Learned estimates of DFT results for materials that may not exist (not first-principles results)

Within ML-r2SCAN meta-GGA, the (11-20) surface of Ac6Zn5 (space group P-31m) is found to have a work function Φ of 3.02 eV.